| compound | space group | functional | remark | result |
|---|---|---|---|---|
| BeV5F24 | P-1 | ML-r²SCAN+rVV10 | - | formation energy -3.07 eV per atom |
| ruthenium(0001) on a lithium metasilicate (100) (lithium metasilicate structure) substrate | - | ML-r²SCAN+rVV10 | this method failed a lab check | work of separation 0.61 J/m² |
| β-Ga$_{1.75}$Al$_{0.25}$O$_{3}$/β-In$_{0.5}$Al$_{0.5}$GaO$_{3}$ heterojunction on β-Ga$_{2}$O$_{3}$(001) | - | an ML model of a dielectric-dependent hybrid + SOC | this method failed a lab check | hole barrier from the first layer into the second -0.22 eV |
| a-Ge-Sb-S-Te (24 at.% Sb, 14 at.% S and 10 at.% Te, balance Ge) | - | ML-r²SCAN+rVV10 | a learned potential made the glass | formation energy 0.06 eV/atom |